{"formula": "monoclinic MnAl₂F₆ (010) surface", "sg": "C2/c, no. 15", "case": "from the bulk band edges", "xc": "ML-HSE06", "electron affinity [eV]": 2.53}
{"formula": "Ho2Zn(SO4)2(WO3)2", "sg": "P-1", "case": "(010) surface, from the bulk band edges", "xc": "ML-HSE06", "remark": "4f levels left out", "electron affinity [eV]": 3.46}
{"formula": "orthorhombic Sr₂VN₃ (010) surface", "sg": "Cmce, no. 64", "case": "from the bulk band edges", "xc": "ML-HSE06", "electron affinity [eV]": 0.33}
{"formula": "orthorhombic CsMnNpS₃ (001) surface", "sg": "Cmcm, no. 63", "case": "from the bulk band edges", "xc": "ML-r²SCAN", "electron affinity [eV]": 3.09}
{"formula": "monoclinic Zn₂SiF₈ (100) surface", "sg": "C2/m, no. 12", "case": "from the bulk band edges", "xc": "ML-HSE06", "electron affinity [eV]": 3.62}
{"formula": "tetragonal Ba₃Zr₂O₇ (110) surface", "sg": "I4/mmm, no. 139", "case": "from the bulk band edges", "xc": "ML-HSE06", "electron affinity [eV]": 1.51}
{"formula": "melilite-type Ca₂ZnGe₂O₇ (001) surface", "case": "from the bulk band edges", "xc": "ML-HSE06", "electron affinity [eV]": 0.15}
{"formula": "monoclinic Al₉Sb₇Te₃ (110) surface", "sg": "Cm, no. 8", "case": "from the bulk band edges", "xc": "ML-HSE06", "electron affinity [eV]": 3.57}
{"formula": "monoclinic Ba₆Be₃As₃H₁₃C₁₈N₆ (10-1) surface", "sg": "P2₁/m, no. 11", "case": "from the bulk band edges", "xc": "ML-HSE06", "electron affinity [eV]": 1.53}
{"formula": "triclinic RbBaP₃O₉ (010) surface", "sg": "P-1, no. 2", "case": "from the bulk band edges", "xc": "ML-HSE06", "electron affinity [eV]": 1.16}
{"formula": "GdCu2O4", "sg": "C2/c", "case": "(100) surface, from the bulk band edges", "xc": "ML-r²SCAN", "electron affinity [eV]": 4.61}
{"formula": "tetragonal Na₂ZnGeO₄ (100) surface", "sg": "I-4, no. 82", "case": "from the bulk band edges", "xc": "ML-r²SCAN", "electron affinity [eV]": 3.38}
{"formula": "tetragonal BeZnP₄ (100) surface", "sg": "P4₁, no. 76", "case": "from the bulk band edges", "xc": "ML-r2SCAN+rVV10", "electron affinity [eV]": 3.85}
{"formula": "MgSiAsP", "sg": "Cc", "case": "(101) surface, from the bulk band edges", "xc": "ML-r²SCAN", "electron affinity [eV]": 3.82}
{"formula": "La3VO5(OH)3", "sg": "P21/m", "case": "(001) surface, from the bulk band edges", "xc": "ML-HSE06", "electron affinity [eV]": 1.12}
{"formula": "tetragonal MgAs₂ (100) surface", "sg": "P4/ncc, no. 130", "case": "from the bulk band edges", "xc": "ML-r²SCAN", "electron affinity [eV]": 3.92}
{"formula": "tetragonal CuPd₂F₆ (111) surface", "sg": "P4/mmm, no. 123", "case": "from the bulk band edges", "xc": "ML-HSE06", "electron affinity [eV]": 5.14}
{"formula": "hexagonal BaAuTe (10-13) surface", "sg": "P6₃/mmc, no. 194", "case": "from the bulk band edges", "xc": "ML-HSE06", "electron affinity [eV]": 2.66}
{"formula": "tetragonal lithium aluminum selenide (101) surface", "sg": "I-42d, no. 122", "case": "from the bulk band edges", "xc": "ML-HSE06", "electron affinity [eV]": 2.77}
{"formula": "orthorhombic WPO₄ (110) surface", "sg": "Cmcm, no. 63", "case": "from the bulk band edges", "xc": "ML-HSE06", "electron affinity [eV]": 2.83}
{"formula": "monoclinic OsAsTe (010) surface", "sg": "P2₁/c, no. 14", "case": "from the bulk band edges", "xc": "ML-r²SCAN", "electron affinity [eV]": 4.12}
{"formula": "monoclinic Mg(BF₄)F (001) surface", "sg": "C2/c, no. 15", "case": "from the bulk band edges", "xc": "ML-r2SCAN+U", "electron affinity [eV]": 2.10}
{"formula": "monoclinic Zn₃Al₂As₄ (110) surface", "sg": "C2/c, no. 15", "case": "from the bulk band edges", "xc": "ML-r²SCAN", "electron affinity [eV]": 3.74}
{"formula": "triclinic K₂Pb₄O₇ (100) surface", "sg": "P-1, no. 2", "case": "from the bulk band edges", "xc": "ML-r²SCAN", "electron affinity [eV]": 3.29}